A fitted model's guesses (not first-principles results).

Ba2NiWO6 in Fm-3m, (110) surface by ML-r2SCAN → surface formation energy 1.10 J m-2
amorphous Zn$_{0.46}$Mg$_{0.32}$Al$_{0.14}$Y$_{0.08}$O$_{0.835}$N$_{0.183}$ by ML-r2SCAN (remark: a learned potential made the glass) → static dielectric constant 12.1
orthorhombic Na$_2$CuAs in Cmcm, no. 63 by ML-r2SCAN → electronic contribution to the dielectric constant 9.2
triclinic Na$_4$BaGe$_2$Si$_{10}$B$_2$O$_{30}$ in P$\bar{1}$, no. 2 by ML-HSE06 → predicted E$_{gap}$ 6.50 eV
CuPd(110)/WSi-terminated W$_5$Si$_3$(110) (W5Si3 structure) stack by ML-r²SCAN+rVV10 (remark: this method failed a lab check) → separation work 4.30 J m-2
amorphous Si$_{0.71}$Y$_{0.19}$Al$_{0.1}$O$_{1.006}$N$_{0.566}$ by ML-HSE06 (remark: a learned potential made the glass) → predicted band gap (tail states included) 4.53 eV
interface of Ge with GaAs$_{1-x}$P$_x$ (x = 0.1875) grown on GaAs(001) by ML-HSE06 with spin–orbit coupling (remark: this method failed a lab check) → conduction-band edge of GaAs$_{0.8125}$P$_{0.1875}$ above that of Ge 0.10 eV
CsNaCa6Ge2As2 in P2/m, As vacancy, in the growth that favours it most by ML-r²SCAN with HSE06 band edges (remark: further charges may be stable) → midgap formation energy 0.99 eV